ML estimates for materials that may not exist

Rb$_{2}$AgZnS$_{5}$C$_{5}$N$_{5}$ (#31); ML-r2SCAN meta-GGA; elastic constant (C11): 22 GPa
Zn$_{4}$Sc$_{3}$ (#139); ML-r2SCAN meta-GGA; elastic constant (C11): 126 GPa
Zn$_{2}$Al$_{3}$Ni$_{2}$ (#2); ML-r2SCAN meta-GGA; elastic constant (C11): 217 GPa
Sm$_{2}$WTi$_{6}$ (#189); ML-r2SCAN meta-GGA; elastic constant (C11): 136 GPa